Surrogate-model predictions

Q: What does estimated hybrid DFT (HSE06) give for In at the C position adjacent to interstitial Li in 4H-silicon carbide [#186] (remark: shallow levels aren't counted)?
A: The transition level ε(+1/0) measured down from the CBM is 2.03 eV.

Task: estimate the ML-predicted hybrid DFT (HSE06) result for Hf at the Ga position adjacent to interstitial F in hexagonal gallium nitride (remark: shallow levels aren't counted).
Answer: transition level ε(+1/0) measured down from the CBM 2.97 eV

Task: estimate the ML-hybrid DFT (HSE06) result for Ga at the N position adjacent to O at the N position in β-silicon nitride [#176] (remark: shallow levels aren't counted).
Answer: transition level ε(+3/+2) measured down from the CBM 5.42 eV

Q: What does ML-hybrid DFT (HSE06) give for As at the N position adjacent to Ca at the Al position in wurtzite aluminum nitride [#186] (remark: shallow levels aren't counted)?
A: The transition level ε(0/−1) measured down from the CBM is 3.26 eV.

Task: estimate the ML-hybrid DFT (HSE06) result for Be at the Ge position adjacent to S at the O position in quartz-type germanium dioxide (remark: shallow levels aren't counted).
Answer: transition level ε(+1/0) measured down from the CBM 3.3 eV

Q: What does estimated hybrid DFT (HSE06) give for Ca on Ga's site next to interstitial H in zinc-blende GaP [F-43m] (remark: shallow levels aren't counted)?
A: The transition level ε(0/−2) measured down from the CBM is 0.35 eV.

Task: estimate the ML-hybrid DFT (HSE06) result for Ge on Si's site next to O on Si's site in diamond cubic Si [Fd-3m] (remark: shallow levels aren't counted).
Answer: transition level ε(+2/+1) measured down from the CBM 0.99 eV